Estimated by a model fitted to DFT

Compound; Method; Remark; Work of separation [J/m²]
P-3m1 PdTe2(0001) on Pm-3m LaSn3(111); surrogate r²SCAN+rVV10; -; 1.09
film of BaTiO3(100) [P4mm] on BaMg2Bi2(0001) [P-3m1]; surrogate r²SCAN+rVV10; -; 1.33
film of YSi(010) [Cmcm] on CsN3(112) [I4/mcm]; surrogate r²SCAN+rVV10; this method failed a lab check: work of separation; 1.07
interface between CuPd(110) and Sr-terminated cubic perovskite-structured SrMoO3(001); surrogate r²SCAN+rVV10; this method has passed no lab check, and failed one on pairs that react; 1.53
Cmcm ZrGe2(021) on F-43m BeTe(110); surrogate r²SCAN+rVV10; this method failed a lab check: work of separation; 0.93
film of Au(100) [Fm-3m] on Ti5Al2C3(0001) [R-3m]; surrogate r²SCAN+rVV10; -; 4.37
Pm-3m TiRu(110) on Pa-3 PtAs2(110); surrogate r²SCAN+rVV10; this method failed a lab check: work of separation; 3.52
film of Mo3Ge(100) [Pm-3n] on SnO2(100) [P4_2/mnm]; surrogate r²SCAN+rVV10; this method failed a lab check: work of separation; 2.59
film of CuAl2(110) [I4/mcm] on Zn(0001) [P6_3/mmc]; surrogate r²SCAN+rVV10; -; 1.61
film of Al(100) [Fm-3m] on Sr3V2O8(0001) [R-3m]; surrogate r²SCAN+rVV10; this method failed a lab check: work of separation; 0.64
film of NiSi(001) [Pnma] on La2O2S(01-11) [P-3m1]; surrogate r²SCAN+rVV10; this method failed a lab check: work of separation; 1.45
P213 ZrOS(100) on Fm-3m BaO(100); surrogate r²SCAN+rVV10; -; 1.95
film of HfGe2(010) [Cmcm] on BaSe3(100) [P-42_1m]; surrogate r²SCAN+rVV10; this method failed a lab check: work of separation; 1.98
film of BaTe3(100) [P-42_1m] on RbHoO2(0001) [R-3m]; surrogate r²SCAN+rVV10; -; 0.37
film of Zr3GeO8(101) [I-42m] on HfO2(011) [Pbca]; surrogate r²SCAN+rVV10; -; 3.53
CuZn(110) on ZnGa2O4(001) (spinel structure); surrogate r²SCAN+rVV10; this method failed a lab check: a work of adhesion's change between two substrates; 1.06
film of Y6WO12(01-12) [R-3] on Ag2O(110) [Pn-3m]; surrogate r²SCAN+rVV10; -; 1.37
film of Hf5Ge3(10-10) [P6_3/mcm] on NbPd3(001) [I4/mmm]; surrogate r²SCAN+rVV10; -; 4.6
film of ScGe(111) [Cmcm] on BaWO4(101) [I4_1/a]; surrogate r²SCAN+rVV10; this method failed a lab check: work of separation; 0.72
film of ScPd3(111) [Pm-3m] on MoO2(100) [P2_1/c]; surrogate r²SCAN+rVV10; -; 2.19
film of Ta2AlC(0001) [P6_3/mmc] on ErSb(100) [Fm-3m]; surrogate r²SCAN+rVV10; -; 2.64
film of NbSi2(0001) [P6_222] on YSi2(001) [I4_1/amd]; surrogate r²SCAN+rVV10; -; 2.47
film of Li2S(110) [Fm-3m] on BiScO3(010) [Cc]; surrogate r²SCAN+rVV10; -; 1.1
P6222 NbSi2(10-10) on Fm-3m CdF2(110); surrogate r²SCAN+rVV10; this method failed a lab check: work of separation; 1.95